Estimated by a model fitted to DFT

crystal, method, remark, work of separation [J/m^2]
tetragonal NbP(001)/rhombohedral Ti8C5(01-12) interface, ML-estimated r²SCAN+rVV10, -, 3.39
Fddd TiSi2(111) on P4/mcc NbTe4(100), ML-estimated r²SCAN+rVV10, -, 0.65
Y(0001) on Zr-ended SrZrO3(010) (orthorhombic perovskite type), ML-estimated r²SCAN+rVV10, this method failed a lab check: a work of adhesion's change between two substrates, 1.88
I41/a CaZnF4(112) on I-42d CuPN2(110), ML-estimated r²SCAN+rVV10, -, 1.11
face-centered cubic Al(100)/monoclinic La2SiO5(010) interface, ML-estimated r²SCAN+rVV10, this method failed a lab check: work of separation, 0.86
cubic Ar(110)/M'-type GdTaO4(001) interface, ML-estimated r²SCAN+rVV10, -, 0.16
Pm-3m YPd3(100) on P-43m Cu3TaTe4(100), ML-estimated r²SCAN+rVV10, this method failed a lab check: work of separation, 1.76
tetragonal Ta3B2(100)/cubic BaMoO3(100) interface, ML-estimated r²SCAN+rVV10, -, 3.51